## amorphous Co75Ta21Fe4
ML-r2SCAN results
remark: a learned potential made the glass
energy of formation from the elements: 0.05 eV atom⁻¹

## Zn₂₃Si₁₀.₂W₅.₉O₆₀.₉ glass
ML-r2SCAN+rVV10 results
remark: a learned potential made the glass
energy of formation from the elements: -2.16 eV atom⁻¹

## Al₁₈.₈Mg₁₀.₈Hf₁₀.₄O₅₉.₉ glass
ML-r2SCAN+rVV10 results
remark: a learned potential made the glass
energy of formation from the elements: -3.31 eV atom⁻¹

## amorphous Pd74B15Al6Co5
ML-r2SCAN results
remark: a learned potential made the glass
energy of formation from the elements: -0.26 eV atom⁻¹

## glassy tantalum-germanium-arsenic (68 at.% Ta, 17 at.% Ge and 15 at.% As)
ML-r2SCAN+rVV10 results
remark: a learned potential made the glass
energy of formation from the elements: -0.18 eV atom⁻¹

## amorphous Al50Si33Sr17 oxide
ML-r2SCAN+rVV10 results
remark: a learned potential made the glass
energy of formation from the elements: -3.18 eV atom⁻¹

## bismuth-titanium-silicon-hydrogen glass (23 at.% Bi, 6 at.% Ti, 58 at.% Si and 13 at.% H, 1.971 g/cm3)
ML-r2SCAN+rVV10 results
remark: a learned potential made the glass
energy of formation from the elements: 0.15 eV atom⁻¹

## glassy molybdenum-silicon (74 at.% Mo and 26 at.% Si)
ML-r2SCAN results
remark: a learned potential made the glass
energy of formation from the elements: -0.01 eV atom⁻¹

## amorphous As59Na22Sr19 oxide
ML-r2SCAN+rVV10 results
remark: a learned potential made the glass
energy of formation from the elements: -2.01 eV atom⁻¹

## germanium-phosphorus-tellurium glass (13 at.% Ge, 13 at.% P and 74 at.% Te)
ML-r2SCAN+rVV10 results
remark: a learned potential made the glass
energy of formation from the elements: 0.11 eV atom⁻¹

## tungsten-silicon glass (59 at.% W and 41 at.% Si)
ML-r2SCAN results
remark: a learned potential made the glass
energy of formation from the elements: 0.12 eV atom⁻¹

## germanium-tellurium-selenium glass (35 at.% Ge, 55 at.% Te and 10 at.% Se)
ML-r2SCAN+rVV10 results
remark: a learned potential made the glass
energy of formation from the elements: 0.03 eV atom⁻¹